README: all listed values are machine-learned estimates of what the stated method would give and should not be cited as calculations or measurements. Some random noise has been added.

Using estimated r2SCAN+rVV10, we find that the relaxed separation work (lower of the values for leaving the impurity on the film or on the substrate) for an overlayer of Ru(0001) on rock salt-type SrO(001) with 7.6 atoms of H per square nanometre at the buried interface (remark: this method failed a lab check: a work of adhesion's change between two substrates) is 0.8 J/m².
The short answer is that the estimated r2SCAN segregation energy per dopant atom for As substituting for Si at the boundary between Si(110) and a film of HfGe2 (C49) (remark: an idealized interface) is -1.0 eV.
Note on S at an interstitial site with Sr occupying one Si site as its nearest neighbour in SiGe, ordered as zinc blende (the real alloy is random) (remark: all defects neutral): pair binding energy with estimated HSE06 is 1.7 eV.
Estimated relaxed separation work (lower of the values for leaving the impurity on the film or on the substrate) for an interface holding C at a coverage of 0.45 ML between Pd(001) and rutile-type SnO2(101) (remark: this method failed a lab check: a work of adhesion's change between two substrates) (estimated r2SCAN+rVV10): about 1.1 J/m².
For the BaSi (relaxed from COD 2311051)/Si(001) heterointerface hosting a single Au interstitial (remark: an idealized interface), the segregation energy (best interface site versus semiconductor bulk, negative values favour pile-up) expected from estimated r2SCAN is -2.83 eV.
Result for the Ge-on-Si substitution at the Cr (bcc)/Si(001) interface (remark: an idealized interface), estimated r2SCAN level, interfacial segregation energy: 0.18 eV.
The estimated HSE06 data give the pair binding strength (energy by which the neutral pair lies below its separate neutral constituents) for substitutional O as a nearest neighbour of substitutional Co in silicon as 1.5 eV.
For a single Li interstitial at the interface between ZrGe2 (C49) and Si(001) (remark: an idealized interface), we find the estimated r2SCAN interface segregation energy (referenced to the dopant inside the semiconductor, negative if the best interface site attracts it) to be about -0.6 eV.
Note that the estimated r2SCAN+rVV10 relaxed interfacial work of separation for W(110) on Ta2C(01-11) (anti-CdI2 structure) with Ti impurities at 4.6e14 cm⁻² where the two meet (remark: this method has passed no lab check, and failed one on pairs that react) is about 3.57 J/m2.
